Every entry in this file is a machine-learned estimate of what the listed functional would return, not a calculated or measured result. Some random noise has been added.

Method: ML-estimated HSE06; property: pairwise binding energy; structure: Li at a site normally held by Ti and interstitial Ru side by side in tetragonal SrTiO3 (remark: all defects neutral); value: 6.0 eV.
Turning to Co substituting for Ca as a nearest neighbour of the F monovacancy in CaF2 (remark: all defects neutral), the ML-estimated HSE06 binding energy amounts to 0.7 eV.
In the ML-estimated HSE06 description of the Ca_Zn substitutional defect adjacent to interstitial Li in ZnS (remark: all defects neutral), the defect-pair binding energy is 0.7 eV.
For the binding energy (neutral pair relative to its separate neutral parts, positive if bound) of the nearest-neighbour configuration of a substitutional P atom and Mg occupying one C site in diamond, ML-estimated HSE06 yields 5.2 eV.
With exchange and correlation described by ML-estimated HSE06, the pair stabilization energy (energy saved by combining two neutral defects into a neutral complex) for the nearest-neighbour pair of an extra W atom between lattice sites and the Pd interstitial in zinc-blende CdTe is 1.4 eV.
The defect-pair binding energy (all species neutral, positive for attraction) for the Bi_N substitutional defect and substitutional Sb on the N site on neighbouring sites in AlN (P63mc), according to ML-estimated HSE06, is about 1.8 eV.
If ML-estimated HSE06 is used for the Na interstitial paired with the F_i defect at nearest-neighbour distance in WS2 (P63/mmc), the resulting neutral complex binding energy is about 1.2 eV.
Our ML-estimated HSE06 estimate of the pair binding strength (energy by which the neutral pair lies below its separate neutral constituents) for monoclinic HfO2 with a single Cu interstitial sitting right next to interstitial N is 4.08 eV.
What does ML-estimated HSE06 give for the defect-pair binding energy (all species neutral, positive for attraction) of the C_i defect as a nearest neighbour of Cr at an interstitial site in LaAlO3 (R-3c)? 4.9 eV.
Here the pair binding energy (energy of the isolated neutral defects minus that of the neutral pair) for hafnon, HfSiO4 with Cu substituting for Hf sitting right next to a single vanadium interstitial is given by ML-estimated HSE06 as 7.4 eV.
If you need the complex binding energy (sum of the two neutral formation energies minus that of the neutral pair) for one vanadium atom adsorbed on the sheet as a nearest neighbour of the S adatom in monolayer MoTe2, ML-estimated HSE06 gives 1.5 eV.
For Cu2O with interstitial Pt sitting right next to a single C interstitial, the complex binding energy (sum of the two neutral formation energies minus that of the neutral pair) at the ML-estimated HSE06 level of theory is 2.4 eV.
The ML-estimated HSE06 functional places the binding energy (drop in energy from two distant neutral defects to one neutral pair) for a single Y atom replacing Ce and the Sb_O substitutional defect on neighbouring sites in CeO2 (Fm-3m) at 1.06 eV.
For the pair dissociation energy (energy needed to split the neutral pair into isolated neutral defects) of a pair of adjacent defects in SnO (P4/nmm) comprising interstitial O and S occupying one O site, ML-estimated HSE06 yields 0.0 eV.
[ML-estimated HSE06] The pair stabilization energy (energy saved by combining two neutral defects into a neutral complex) for the nearest-neighbour configuration of S on the N sublattice and Pt on the Al sublattice in AlN is 1.96 eV.
We consider Te occupying one O site next to C substituting for O in fluorite CeO2, for which the ML-estimated HSE06 pair stabilization energy (energy saved by combining two neutral defects into a neutral complex) is about 1.66 eV.
With the ML-estimated HSE06 functional, the pair binding strength (energy by which the neutral pair lies below its separate neutral constituents) for a pair of adjacent defects in BN (P63/mmc) comprising Ru on the B sublattice and a vacancy left by a missing N atom works out to 4.3 eV.
